Machine-learning estimates, not calculations

1. o-HfO2 [Pca21], 1NN complex of an interstitial Mn atom with a single F atom replacing O: ML-estimated HSE06 binding energy (positive if they attract) (F_O(-1) + Mn_i(-3) → F_O–Mn_i(-4)) 0.77 eV